At the ML-PBEsol with spin–orbit coupling level, HgIr5P in No. 123 shows a resistivity ρ at 300 K of 29 μΩ cm.
At the ML-r2SCAN+rVV10 level, Au(111) (Fm-3m) on Ca3GeO(110) (Imma) (remark: this method failed a lab check) shows a W_sep of 2.1 J m-2.
According to ML-r2SCAN+rVV10, C18H16FNO in No. 4 has a shear modulus of 4.9 GPa.
At the ML-r2SCAN level, LiAg2SbSeS3 in P21/c shows a predicted Eg of 1.1 eV.
At the ML-r2SCAN level, the TiN–AlAs(001) interface shows an interfacial energy of 1.7 J m-2.
At the ML-DD-RSH-CAM level, Si on Sn's site in Mg2SnGeN4 in P-1 (remark: further charges may be stable) shows a (+/0) thermodynamic transition level above the valence band edge of 0.5 eV.
According to ML-r2SCAN+rVV10 with HSE06 band edges, P vacancy in Ba3Sr2Sn5As5P5 in Pbam (in the growth that favours it most) (remark: further charges may be stable) has a formation energy ΔEf with the Fermi level at the center of the bandgap of 1.0 eV.
At the ML-r2SCAN+rVV10 with HSE06 band edges level, a MoSi2(001) (I4/mmm)/B(11-20) (R-3m) Schottky contact, fit 3 (remark: this method failed a lab check) shows an n-type Schottky barrier of 1.9 eV.